Neural-network predictions for possibly hypothetical materials (not first-principles results)

formula & space group & theory & predicted band gap [eV] \\
\hline
monoclinic K$_2$Cd$_3$Cl$_8$ & #12 & ML-hybrid DFT (HSE06) & 5.1 \\
triclinic Ag$_2$ZnNiF$_6$ & #2 & ML-hybrid DFT (HSE06) & 3.5 \\
orthorhombic Rb$_3$Be$_2$Bi$_3$ & #63 & ML-hybrid DFT (HSE06) & 0.7 \\
orthorhombic In$_5$Se$_5$Br & #31 & ML-hybrid DFT (HSE06) & 1.3 \\